Rough figures, taken from calculations and perturbed at random

Calculations on Al in place of one Zr atom paired with a Ta atom occupying a Hf site in HfZrO4 (space group Pc) (an ordered alloy) with approximate HSE06 (remark: some electrons of Al_Zr–Ta_Hf(-3) may be the host's own; some electrons of Al_Zr–Ta_Hf(-4) may be the host's own) yield a transition level above valence band (-3/-4) of 5.26 eV.
Calculations on Mg at a site normally held by Zn immediately neighbouring one N atom in place of a host O atom in wurtzite ZnO with approximate HSE06 yield a binding energy (positive if they attract) (between neutral defects) of -0.02 eV.
Calculations on Hf on Al's site next to a vacancy of O in α-Al2O3 (space group R-3c) with approximate HSE06 yield a binding energy of the neutral pair of 1.77 eV.
Calculations on Al on Hf's site next to interstitial Cu in monoclinic HfO2 with approximate HSE06 yield a binding energy when E_F lies at the conduction band's bottom of 0.24 eV.
Calculations on the P_C-P_Si complex in 4H-SiC with approximate HSE06 yield a fixed-charge binding energy (q = +2) of -0.48 eV.
Calculations on carbon at a nitrogen site paired with the boron vacancy in zinc-blende BN with approximate HSE06 (remark: C_N–v_B can rearrange into a lower defect) yield a binding energy of the -1 complex of 0.99 eV.
With approximate HSE06, we obtain for the Ga-on-Zr substitution immediately neighbouring an interstitial F atom in monoclinic ZrO2 (space group P21/c) (remark: Ga_Zr–F_i(+1) can rearrange into a lower defect; a lower state of Ga_Zr–F_i(+1) may be missing) a transition level above valence band (+1/0) of 0.16 eV.
Calculations on the nearest-neighbour configuration of Ge at a site normally held by Si and Zn substituting for Si in silicon with approximate HSE06 yield a E_B (neutral) of 0.24 eV.
With approximate HSE06, we obtain for a single Si atom replacing As in the first coordination shell of the V_As defect in zinc-blende GaAs (space group F-43m) (remark: v_As can rearrange into a lower defect) a binding energy (positive if they attract) (between neutral defects) of 1.1 eV.
Calculations on the B_Ga substitutional defect and substitutional As on the N site side by side in wurtzite GaN with approximate HSE06 yield a binding energy of the complex formed via As_N(+1) + B_Ga(0) → As_N–B_Ga(+1) of 1.41 eV.
With approximate HSE06, we obtain for an extra O atom between lattice sites directly beside the Al-on-La substitution in hexagonal La2O3 a binding energy associated with Al_La(+1) + O_i(0) → Al_La–O_i(+1) of 0.48 eV.
Calculations on P(i) in the -1 charge state in HfSiO4 (zircon-type) with approximate r2SCAN yield a long-range migration barrier (along [0 0 1]) of 0.56 eV.
With approximate HSE06, we obtain for a nearest-neighbor pair of F at an O site and B on the Be site in wurtzite BeO (remark: B_Be–F_O can rearrange into a lower defect) a location of ε(+2/+1) above the valence band edge of 5.6 eV.
With approximate HSE06, we obtain for Be on Al's site next to Zr on Al's site in wurtzite AlN a depth of the +1/0 level below the CBM of 5.52 eV.
Calculations on the nearest-neighbour configuration of a vacant S site and Ti at a site normally held by Mo in 2H-MoS2 (space group P63/mmc) with approximate HSE06 yield a stabilization energy of the pair in Ti_Mo(0) + v_S(0) → Ti_Mo–v_S(0) of 0.48 eV.
With approximate HSE06, we obtain for Si on the In sublattice directly beside Be on the Ga sublattice in CuAu-I ordered InGaAs2 (space group P-4m2) (an ordered alloy) a binding energy (positive if they attract) (Be_Ga(-1) + Si_In(+1) → Be_Ga–Si_In(0)) of 0.67 eV.